Estimates for ideal, clean interfaces

1. cubic TaIr3 (111)/cubic RbF (100) interface: ML-estimated r²SCAN+rVV10 (remark: this method failed a lab check: work of separation) work per unit area to separate the interface into two free surfaces 0.55 J/m²